Estimated by a model fitted to DFT

P6/mmm YSi2(11-20) on P-3m1 MgI2(0001)
functional: surrogate r2SCAN+rVV10
remark: this method failed a lab check: work of separation
W_sep: 0.32 J m⁻²

Ru₅Si₃ (110) [Pbam]/Ta₃AlC₂ (0001) [P6₃/mmc] interface
functional: surrogate r2SCAN+rVV10
W_sep: 5.25 J m⁻²

NbB₂ (112̄0) [P6/mmm]/PtCoO₂ (0001) [R3̄m] interface
functional: surrogate r2SCAN+rVV10
W_sep: 6.2 J m⁻²

Pt (111) [Fm3̄m]/GaPO₄ (101̄2) [P3₁21] interface
functional: surrogate r2SCAN+rVV10
remark: this method failed a lab check: work of separation
W_sep: 1.49 J m⁻²

W₂B (211) [I4/mcm]/Li (100) [Im3̄m] interface
functional: surrogate r2SCAN+rVV10
W_sep: 2.46 J m⁻²

Re (0001)/W₂C (111) interface
functional: surrogate r2SCAN+rVV10
remark: this method has passed no lab check, and failed one on pairs that react
W_sep: 4.44 J m⁻²

Al₃Sc (111)/InTaO₄ (010) interface
functional: surrogate r2SCAN+rVV10
remark: this method failed a lab check: a work of adhesion's change between two substrates
W_sep: 2.02 J m⁻²

Li (110)/LaScO₃ (010) interface
functional: surrogate r2SCAN+rVV10
remark: this method failed a lab check: a work of adhesion's change between two substrates
W_sep: 1.91 J m⁻²

Fm-3m CaTe(100) on F-43m BAs(100)
functional: surrogate r2SCAN+rVV10
W_sep: 0.54 J m⁻²

R-3m Bi(0001) on I4/mmm CaO2(001)
functional: surrogate r2SCAN+rVV10
remark: this method failed a lab check: work of separation
W_sep: 0.38 J m⁻²

LaZn (100) [Pm3̄m]/Ni₂B (211) [I4/mcm] interface
functional: surrogate r2SCAN+rVV10
W_sep: 3.61 J m⁻²

CrB (021) [Cmcm]/HfIr₃ (110) [Pm3̄m] interface
functional: surrogate r2SCAN+rVV10
W_sep: 6.9 J m⁻²

P6/mmm CoSn(0001) on C2/c CaAl4O7(100)
functional: surrogate r2SCAN+rVV10
remark: this method failed a lab check: work of separation
W_sep: 0.86 J m⁻²

Fm-3m Ir(111) on I-42d ZnCN2(110)
functional: surrogate r2SCAN+rVV10
remark: this method failed a lab check: work of separation
W_sep: 1.04 J m⁻²

SrO₂ (001) [I4/mmm]/Ca₂Ge (001) [Pnma] interface
functional: surrogate r2SCAN+rVV10
W_sep: 1.62 J m⁻²

CuSe₂ (101) [Pnnm]/Co (0001) [P6₃/mmc] interface
functional: surrogate r2SCAN+rVV10
W_sep: 2.49 J m⁻²

Ga (111) [Cmce]/CuAl (112̄) [C2/m] interface
functional: surrogate r2SCAN+rVV10
W_sep: 2.31 J m⁻²

NbRh₃ (111) [Pm3̄m]/NbP (001) [I4₁md] interface
functional: surrogate r2SCAN+rVV10
W_sep: 4.77 J m⁻²

Be(0001) on Al-ended Ti2AlC(0001) (211 MAX structure)
functional: surrogate r2SCAN+rVV10
remark: this method has passed no lab check, and failed one on pairs that react
W_sep: 2.48 J m⁻²

Zr₂Si (211) [I4/mcm]/LaSn₃ (110) [Pm3̄m] interface
functional: surrogate r2SCAN+rVV10
W_sep: 2.28 J m⁻²

TbHg (111) [Pm3̄m]/Ar (111) [Fm3̄m] interface
functional: surrogate r2SCAN+rVV10
remark: this method failed a lab check: work of separation
W_sep: 0.25 J m⁻²

CaF₂ (110) [Fm3̄m]/MgS (100) [Fm3̄m] interface
functional: surrogate r2SCAN+rVV10
W_sep: 0.86 J m⁻²

La (111)/Y₂SiO₅ (001) interface
functional: surrogate r2SCAN+rVV10
remark: this method failed a lab check: a work of adhesion's change between two substrates
W_sep: 1.39 J m⁻²

Mo₃B₂ (201) [P4/mbm]/ZnRh₂O₄ (110) [Fd3̄m] interface
functional: surrogate r2SCAN+rVV10
remark: this method failed a lab check: work of separation
W_sep: 4.02 J m⁻²